However they are worded, all statements below give machine-learned estimates of the named method's results, not calculations or measurements. Some random noise has been added.

For a single B atom replacing Ge at an interface site in the Ca5Si3/Ge (001) stack (remark: an idealized interface), the best-site segregation energy at the ML-estimated r2SCAN level of theory is -0.8 eV.
In ML-estimated r²SCAN+rVV10, the work of adhesion (energy per area to part the interface into relaxed surfaces, leaving the impurity where the energy is lower) associated with Au (001) on MgO (001) (rock salt structure) with 3.8 F atoms per square nanometre where the two meet (remark: this method failed a lab check: a work of adhesion's change between two substrates) is 1.1 J/m².
The E_b (neutral pair from neutral constituents, positive if bound) for W on Ge's site next to interstitial Ti in diamond-cubic Ge (Fd-3m), according to ML-estimated HSE06, is 2.1 eV.
The ML-estimated HSE06 number for the pair binding energy (neutral defects, positive means attraction) of bromine on the fluorine site complexed with niobium on the calcium site in fluorite calcium fluoride is -0.3 eV.
Using ML-estimated r2SCAN, we find that the interfacial dopant segregation energy for an extra Zn atom between lattice sites at the interface between Ga and Si (001) (remark: an idealized interface) is -1.6 eV.
Based on ML-estimated HSE06, the binding energy for neutral pair from neutral constituents (positive means attraction) for a copper–palladium defect pair (Cu_i–Pd_Ge) in Ge is estimated at about 1.5 eV.
We consider a complex of interstitial vanadium and interstitial Li in zinc-blende Si0.5Ge0.5 (F-43m, alloy with ordered site occupancy), for which the ML-estimated HSE06 binding energy (positive if they attract) (between neutral defects) is about 0.9 eV.
Evaluating the binding energy (neutral defects, > 0 is attractive) for a Ba–W defect pair (Ba_Hf–W_i) in zircon-type hafnium orthosilicate with ML-estimated HSE06 gives 7.0 eV.
The ML-estimated HSE06 E<sub>bind</sub> for neutral pair from neutral constituents (positive means attraction) for C on Si's site next to Cl on Si's site in diamond cubic Si (Fd-3m) is 1.19 eV.
For a system consisting of Ge occupying one Si site at the boundary between Si (110) and a film of Hf (remark: an idealized interface), the ML-estimated r2SCAN dopant segregation energy (positive if the dopant prefers the semiconductor interior to every interface site) is -0.34 eV.
